Estimates from a network trained on simulations for materials that may not exist (not calculations):

With ML-DFT (r2SCAN), we obtain for BaSrYAlTe5 (Pbca) a r2SCAN gap without the coupling of 1.55 eV.
With ML-DFT (r2SCAN), we obtain for triclinic InZnBTeS3 (P1, No. 1) a r2SCAN gap without the coupling of 1.99 eV.